{"formula": "zinc molybdate", "sg": "P2₁/c", "xc": "ML-r²SCAN", "electron Fröhlich coupling constant": 4.8}